Estimated by a model fitted to DFT

ML-HSE06 hybrid DFT predicts that gold on the silicon site next to phosphorus on the carbon site (Au_{Si}–P_{C}) in zincblende SiC has a binding energy E_b (positive if bound) for neutral defects of 2.56 eV.